Estimates for ideal, clean interfaces

Task: estimate the estimated r2SCAN+rVV10 result for Pd₃Sn (100) on a Zr₃Te (100) substrate.
Answer: W_sep 3.63 J/m²